{"formula": "Ti3SiC2 contact on InAlAs2(001)", "xc": "ML-DFT-r2SCAN", "areal energy density of the interface [J/m²]": -0.71}
{"formula": "YTe contact on H-terminated diamond(001)", "xc": "ML-DFT-r2SCAN", "areal energy density of the interface [J/m²]": 0.49}
{"formula": "PdSb2 contact on AlGaN2(0001)", "xc": "ML-DFT-r2SCAN", "areal energy density of the interface [J/m²]": 1.73}
{"formula": "Ti2Cu3 contact on Si(110)", "xc": "ML-DFT-r2SCAN", "areal energy density of the interface [J/m²]": -0.25}
{"formula": "V2H contact on AlGaAs2(001)", "xc": "ML-DFT-r2SCAN", "areal energy density of the interface [J/m²]": 0.91}
{"formula": "Pt contact on N-terminated diamond(001)", "xc": "ML-DFT-r2SCAN", "areal energy density of the interface [J/m²]": 4.17}
{"formula": "ZrRu contact on AlGaAs2(110)", "xc": "ML-DFT-r2SCAN", "areal energy density of the interface [J/m²]": 0.74}
{"formula": "LaH2 on CdS(10-10)", "xc": "ML-DFT-r2SCAN", "areal energy density of the interface [J/m²]": -1.97}
{"formula": "LaGa2 contact on InAlAs2(110)", "xc": "ML-DFT-r2SCAN", "areal energy density of the interface [J/m²]": 0.03}
{"formula": "Hf5Ga3 contact on AlAs(001)", "xc": "ML-DFT-r2SCAN", "areal energy density of the interface [J/m²]": 0.35}
{"formula": "PdSn contact on SiGe(110)", "xc": "ML-DFT-r2SCAN", "areal energy density of the interface [J/m²]": 0.73}
{"formula": "V2AlC contact on Ga2AsSb(110)", "xc": "ML-DFT-r2SCAN", "areal energy density of the interface [J/m²]": 0.76}